Rough figures, taken from calculations and perturbed at random.

Question: For V_Al-mediated Be_Al diffusion in aluminum nitride (P6_3mc, wurtzite, net charge -4) (remark: The guest and the vacancy have formal charges of one sign, so they may repel, and be kept together only by the definition), what is the migration energy in the (0 0 1) plane in approximate HSE06? Answer: 2.11 eV.
The conduction band step from ZnS0.625Te0.375 to In0.0625Al0.125Ga0.8125As for the interface of ZnTe0.375S0.625 with In0.0625Al0.125Ga0.8125As, (110) orientation, at the in-plane lattice constant of Ge (remark: this method failed a lab check: barrier for electrons), according to approximate HSE06 + spin-orbit coupling, is about 0.1 eV.
Within approximate r2SCAN, the E(d = 4.6 Å) − E(nearest pair) for q = +1 (lowest found) for the phosphorus-carbon pair (P_Ge–C_Si) in zinc blende SiGe (ordered alloy structure) (remark: C_Si–P_Ge(+1) can rearrange into a lower defect) comes to about -0.3 eV.
Estimated valence band step from Si0.28125Ge0.71875 to Si0.125Ge0.875 for Si0.125Ge0.875/Si0.28125Ge0.71875 on Ge(001) (approximate HSE06 + spin-orbit coupling): 0.1 eV.
The short answer is that the approximate r2SCAN upper-bound estimate of the three-dimensional migration energy barrier for interstitial bromine diffusion in HZO (Pc, ordered ferroelectric, singly negative) (remark: In r2SCAN a form with the displaced host atom further from the guest, or the host further rearranged, lies up to 0.6 eV below the lowest compact form) is about 2.3 eV.
As for Ru2Si on Si(001), with segregated B (remark: this method failed its lab check), the EF − Ev at the interface with approximate r2SCAN with HSE06 band edges comes out at about 0.62 eV.
With exchange and correlation described by approximate r2SCAN+rVV10 with HSE06 band edges, the conduction band step from Lu2SiO5 to PtO2 for the Pnnm PtO2(110)/C2/c Lu2SiO5(10-1) interface is about -3.56 eV.
The approximate r2SCAN result for the upper-bound estimate of the three-dimensional migration energy barrier of interstitial helium diffusion in InGaAs2 (P-4m2, ordered zinc-blende, net charge 0) is about 0.6 eV.
The approximate HSE06 number for the E(solute at interface) − E(solute in bulk Si0.5Ge0.5) of B in place of Ge or Si at the interface of Si0.5Ge0.5 on Si(111) (1.95×10¹⁴ per cm²) (remark: the alloy is an ordered stand-in) is 0.05 eV.
